Estimated by a model fitted to DFT

Compound  Theory  Interface separation energy [J/m^2]
Pnma ZrGe(110) on Fm-3m Rh(111)  ML-predicted r2SCAN+rVV10  3.72